Estimates for ideal, clean interfaces

Formula; Functional; Remark; Interfacial work of separation [J m-2]
Cmcm Sr2Ta2O7(010) on P31c Si3N4(10-10); surrogate r2SCAN+rVV10; -; 2.1
Pnma Sr2Si(001) on Pbcm TlF(100); surrogate r2SCAN+rVV10; -; 0.5
tetragonal RbAgO(101) covered by cubic Al(111); surrogate r2SCAN+rVV10; this method failed a lab check: work of separation; 0.4
tetragonal AgInS₂(101) covered by tetragonal CrO₂(110); surrogate r2SCAN+rVV10; this method failed a lab check: work of separation; 1.2